Surrogate-model predictions

ML-estimated r²SCAN+rVV10 predicts that a tetragonal Cu₂ZnSiTe₄(001)/tetragonal MgSiAs₂(001) junction has a separation work of 0.8 J/m^2.
ML-estimated r²SCAN+rVV10 gives a cubic GaN(110)/cubic GaSb(110) junction a separation work of 1.2 J/m^2.
ML-estimated r²SCAN+rVV10 predicts that V(110) on a MgSiN₂(100) substrate (remark: this method failed its lab check) has an ideal work of separation (W_sep) of 3 J/m^2.
ML-estimated r²SCAN+rVV10 predicts that a cubic RuS₂(100)/orthorhombic GeS(100) junction has a separation work of 0.5 J/m^2.
ML-estimated r²SCAN+rVV10 gives Cu(111) on SiC(110) (zinc blende structure) (remark: this method failed its lab check) an ideal work of separation (W_sep) of 2.8 J/m^2.
ML-estimated r²SCAN+rVV10 predicts that a hexagonal LaGa₂(101̄1)/cubic FeRh(110) junction has a separation work of 2.7 J/m^2.
ML-estimated r²SCAN+rVV10 predicts that a tetragonal InGaAs₂(112) [zincblende (110)]/cubic AlAs(110) junction has a separation work of 1.7 J/m^2.
ML-estimated r²SCAN+rVV10 gives a tetragonal IrO₂(110)/cubic TbHg(110) junction a separation work of 4.3 J/m^2.